Approximate values: calculated results with some random noise added.

In approximate HSE06, the metastable transition level above valence band (-4/-5) associated with the Ca_Al–C_Al complex in sapphire (Al2O3) (remark: C_Al–Ca_Al(-4) has rearranged away from the named sites; the host may rearrange around C_Al–Ca_Al(-4); C_Al–Ca_Al(-4) may not be converged) is about 7.47 eV.
Turning to the N_O defect in wurtzite ZnO (P6_3mc), the approximate r2SCAN metastable transition level above valence band (+1/0) amounts to about 0.43 eV.
Within approximate HSE06, the metastable transition level above valence band (0/-1) for the V_Ga–Sn_Ga complex in monoclinic indium gallium zinc oxide (InGaZnO4) (P2/m, atomically ordered alloy) comes to 0.92 eV.
This section concerns the C_O defect in cubic In2O3 (remark: the host may rearrange around C_O(+4)), whose metastable transition level above valence band (+5/+4) in approximate r2SCAN is about 0.1 eV.
For N on O's site next to S on O's site in monoclinic HfO2 (P21/c) (remark: N_O–S_O(+7) has rearranged away from the named sites; N_O–S_O(+7) may not be converged; a level of N_O–S_O may be missing), the metastable transition level above valence band (+7/+6) at the approximate HSE06 level of theory is 2.74 eV.
In approximate HSE06, the metastable transition level above valence band (-1/-2) associated with the La_Hf–Al_Zr complex in monoclinic ordered Hf0.5Zr0.5O2 (Pc, atomically ordered alloy) is about 1.1 eV.
At the approximate r2SCAN level, the metastable transition level above valence band (+2/+1) for the O_N–O_N complex in sinoite (Si2N2O) is 2.82 eV.
Within the approximate HSE06 approximation, the metastable transition level above valence band (+1/0) for the O_i–Sn_In complex in c-In2O3 takes the value 2.1 eV.
Note on the N_i–H_i complex in m-HfO2 (remark: H_i–N_i can rearrange into a lower defect): metastable transition level above valence band (+1/0) with approximate r2SCAN is about 1.06 eV.
